1. K3Ag3Sb2 in R-3m, rhombohedral, Vac_{Ag} center: ML-r2SCAN+rVV10 with HSE06 band edges (remark: further charges may be stable) transition level above valence band (0/-1) 0.65 eV
2. La3CuSnSe7 in P6_3, hexagonal, Eu_{La} center: ML-r2SCAN+rVV10 with HSE06 band edges (remark: further charges may be stable) transition level above valence band (0/-1) 0.87 eV
3. Si in Fd-3m, cubic, Ag_{Si} center: ML-r2SCAN meta-GGA (remark: further charges may be stable) transition level above valence band (0/-1) 0.61 eV
4. Ga3AlN4 in Cm, monoclinic, Mg_{Ga} center: ML-r2SCAN with HSE06 band edges (remark: further charges may be stable) transition level above valence band (0/-1) 0.52 eV
5. Si2N2O in Cmc2_1, orthorhombic, Al_{Si} center: ML-PBE0 (remark: further charges may be stable) transition level above valence band (0/-1) 1.23 eV
6. TlAlGeS3 in P2_1/m, monoclinic, S_{Ge} center: ML-r2SCAN with HSE06 band edges (remark: further charges may be stable) transition level above valence band (0/-1) 0.13 eV
7. Ag2ZnGeS4 in I-4, tetragonal, Ge_{S} center: ML-r2SCAN with HSE06 band edges (remark: further charges may be stable) transition level above valence band (0/-1) 1.58 eV
8. Mg3B2N4 in I2_13, cubic, Vac_{B} center: ML-r2SCAN with HSE06 band edges (remark: further charges may be stable) transition level above valence band (0/-1) 2.80 eV
9. Cu2MoS4 in P-42m, tetragonal, P_{S} center: ML-r2SCAN+rVV10 with HSE06 band edges (remark: further charges may be stable) transition level above valence band (0/-1) 1.14 eV
10. SnO in Pnma, Sn on O's site: ML-HSE06 hybrid DFT (remark: further charges may be stable) transition level above valence band (0/-1) 0.98 eV
11. Cu3POSe3 in Cm, monoclinic, Sb_{O} center: ML-r2SCAN with HSE06 band edges (remark: further charges may be stable) transition level above valence band (0/-1) 0.38 eV
12. AgCd2AlS4 in P63mc, Ag vacancy: ML-r2SCAN with HSE06 band edges (remark: further charges may be stable) transition level above valence band (0/-1) 0.31 eV
13. Rb2InTe9 in P1, triclinic, Vac_{Te} center: ML-r2SCAN+rVV10 with HSE06 band edges (remark: further charges may be stable) transition level above valence band (0/-1) 0.72 eV
14. SrHfSi3O9 in P-6c2, Zr on Hf's site: ML-HSE06 hybrid DFT (remark: further charges may be stable) transition level above valence band (0/-1) 6.22 eV
15. CH10AlFN2O6P2 in Cmcm, orthorhombic, Mg_{Al} center: ML-r2SCAN+rVV10 with HSE06 band edges (remark: further charges may be stable) transition level above valence band (0/-1) 2.04 eV
16. LiGaSe2 in Pna21, Se vacancy: ML-r2SCAN+rVV10 with HSE06 band edges (remark: further charges may be stable) transition level above valence band (0/-1) 2.59 eV